## InGa₃P₄ (P4̄3m), In interstitial migration, ion charge: 3, path: the easiest
ML-HSE06 on a learned potential's paths results
E_mig: 0.9 eV